Machine-learning estimates, not calculations

At the ML-estimated r2SCAN+rVV10 level, the orthorhombic BaI2(100)/orthorhombic Ta3I7(001) interface shows a work of separation of 0.3 J/m².
According to ML-estimated r2SCAN+rVV10, C2/c Ta6S(001) on P21/c MoO2(100) has a work of separation of 3.3 J/m².
According to ML-estimated r2SCAN+rVV10, a Zr(0001) coating on O-terminated PdCoO2(0001) (remark: this method has passed no lab check, and failed one on pairs that react) has a work of separation of 6.1 J/m².
According to ML-estimated r2SCAN+rVV10, the orthorhombic Pt2Ge3(100)/orthorhombic Mo2C(111) interface has a work of separation of 3.7 J/m².
At the ML-estimated r2SCAN+rVV10 level, the rhombohedral MoB2(10-14)/hexagonal Pt2Si3(10-10) interface shows a work of separation of 2.7 J/m².
At the ML-estimated r2SCAN+rVV10 level, Fm-3m HfC(100) on Fm-3m YSe(100) shows a work of separation of 1.1 J/m².
According to ML-estimated r2SCAN+rVV10, F-43m CdSe(100) on R-3m KLaO2(0001) has a work of separation of 0.4 J/m².
According to ML-estimated r2SCAN+rVV10, the tetragonal Co2B(110)/cubic ZrRh3(110) interface has a work of separation of 4.1 J/m².
According to ML-estimated r2SCAN+rVV10, the hexagonal Zr3Al3C5(0001)/tetragonal CsAgO(101) interface (remark: this method failed a lab check: work of separation) has a work of separation of 0.7 J/m².
According to ML-estimated r2SCAN+rVV10, the orthorhombic Cu2GeTe3(010)/B3 AlSb(100) interface (remark: this method failed a lab check: work of separation) has a work of separation of 0.8 J/m².
According to ML-estimated r2SCAN+rVV10, I4/mcm Mo5Si3(110) on F-43m CuI(110) (remark: this method failed a lab check: work of separation) has a work of separation of 1.5 J/m².
According to ML-estimated r2SCAN+rVV10, P42/nmc Nb4O5(101) on Pmc21 AlInN2(110) [wurtzite (10-10)] (remark: this method failed a lab check: work of separation) has a work of separation of 2.2 J/m².
According to ML-estimated r2SCAN+rVV10, Pm-3m LaMg(110) on Fd-3m MgAl2O4(110) (remark: this method failed a lab check: work of separation) has a work of separation of 1.7 J/m².
According to ML-estimated r2SCAN+rVV10, the CuAu-type NbIr(101)/half-Heusler TaRuSb(110) interface (remark: this method failed a lab check: work of separation) has a work of separation of 3.6 J/m².
According to ML-estimated r2SCAN+rVV10, the trigonal PtS2(0001)/SiC(111)A [F-43m] interface has a work of separation of 1.6 J/m².
According to ML-estimated r2SCAN+rVV10, Pm-3m SrHg(100) on Fm-3m ThSe(100) has a work of separation of 0.9 J/m².
At the ML-estimated r2SCAN+rVV10 level, Im-3m K(111) on P63/mmc LiNbO2(0001) (remark: this method failed a lab check: work of separation) shows a work of separation of 0.4 J/m².
According to ML-estimated r2SCAN+rVV10, the tetragonal Pb2ZrTiO6(110) [perovskite (100)]/orthorhombic perovskite BaTiO3(100) interface has a work of separation of 2.5 J/m².
At the ML-estimated r2SCAN+rVV10 level, an AgMg(110) coating on B-terminated YB2(0001) (remark: this method has passed no lab check, and failed one on pairs that react) shows a work of separation of 3.4 J/m².
At the ML-estimated r2SCAN+rVV10 level, the hexagonal Zr(0001)/cubic SiC2N4(111) interface (remark: this method failed a lab check: work of separation) shows a work of separation of 2.5 J/m².
According to ML-estimated r2SCAN+rVV10, P-3m1 Ce2N2Se(01-11) on R-3m NaInS2(10-14) has a work of separation of 1 J/m².
At the ML-estimated r2SCAN+rVV10 level, the orthorhombic Ir2Si(010)/orthorhombic In4Te3(010) interface (remark: this method failed a lab check: work of separation) shows a work of separation of 1.1 J/m².
At the ML-estimated r2SCAN+rVV10 level, P42/mnm RuO2(100) on F-43m ZnS(110) (remark: this method failed a lab check: work of separation) shows a work of separation of 0.6 J/m².
According to ML-estimated r2SCAN+rVV10, a TiAl(101) coating on HfSiO4(101) (remark: this method failed a lab check: a work of adhesion's change between two substrates) has a work of separation of 1.8 J/m².